Formula & Theory & Remark & Electron Schottky barrier [eV] \\
\hline
Hf2Au/GaAs(110) contact & ML-r2SCAN with HSE06 band edges & this method failed a lab check & 0.4 \\
Li/GaN(0001) contact & ML-r2SCAN with HSE06 band edges & this method failed a lab check & 0.4 \\
Mg5Ga2/O-terminated diamond(001) contact & ML-r2SCAN with HSE06 band edges & this method failed a lab check & 3.7 \\
Sn/ZnO(0001) contact & ML-r2SCAN with HSE06 band edges & this method failed a lab check & -0.2 \\
Ca2N on BAs(001) & ML-r2SCAN with HSE06 band edges & this method failed a lab check & 1.4 \\
VP4/Ge(111) contact & ML-r2SCAN with HSE06 band edges & this method failed a lab check & 0.5 \\
Zr3Cu4Si2/Ge(110) contact & ML-r2SCAN with HSE06 band edges & this method failed a lab check & 0.5 \\
Ta2Si/GaAs(001) contact & ML-r2SCAN with HSE06 band edges & this method failed a lab check & 0.6 \\